Surrogate-model predictions for known or invented materials (not simulated directly):

When a Ti2AlC(0001)/cobalt aluminate (100) stack is calculated with ML-r²SCAN+rVV10 (remark: this method failed a lab check), the work of interfacial separation is 4.11 J/m^2.